{"formula": "BaSrLa2Zn2As2O12", "sg": "No. 134", "xc": "ML-r²SCAN", "ΔH_f [eV per atom]": -2.48}
{"formula": "Nd3HgHf3NbO14", "sg": "P3121", "xc": "ML-r²SCAN", "ΔH_f [eV per atom]": -3.36}
{"formula": "LiHf2Zr2Sn2", "sg": "No. 164", "xc": "ML-r²SCAN", "ΔH_f [eV per atom]": -0.38}
{"formula": "In2Nb4O11", "sg": "No. 14", "xc": "ML-r²SCAN", "ΔH_f [eV per atom]": -2.56}
{"formula": "Ca3Mg5", "sg": "No. 189", "xc": "ML-r²SCAN", "ΔH_f [eV per atom]": -0.04}
{"formula": "Co3Nb2WO12", "sg": "No. 41", "xc": "ML-r²SCAN+U", "ΔH_f [eV per atom]": -2.07}
{"formula": "SrMg5Au2", "sg": "No. 15", "xc": "ML-r²SCAN", "ΔH_f [eV per atom]": -0.45}
{"formula": "TiNi15Be4", "sg": "No. 123", "xc": "ML-r²SCAN", "ΔH_f [eV per atom]": -0.26}
{"formula": "MgFeSbIr3", "sg": "No. 147", "xc": "ML-r²SCAN", "ΔH_f [eV per atom]": -0.20}
{"formula": "MgSnAs2", "sg": "I-42d", "xc": "ML-HSE06+D3", "ΔH_f [eV per atom]": -0.36}
{"formula": "ZnCrAl", "sg": "No. 189", "xc": "ML-r²SCAN", "ΔH_f [eV per atom]": -0.07}
{"formula": "AgSnO(AsO4)", "sg": "C2/c", "xc": "ML-r²SCAN", "ΔH_f [eV per atom]": -1.31}
{"formula": "LaMg3In4", "sg": "No. 123", "xc": "ML-r²SCAN", "ΔH_f [eV per atom]": -0.34}
{"formula": "BaSr2Sn3I12", "sg": "No. 12", "xc": "ML-r²SCAN", "ΔH_f [eV per atom]": -1.22}
{"formula": "TeAsS", "sg": "No. 60", "xc": "ML-HSE06+D3", "ΔH_f [eV per atom]": 0.00}
{"formula": "Ca2EuGe2Au4", "sg": "No. 12", "xc": "ML-r²SCAN", "ΔH_f [eV per atom]": -0.73}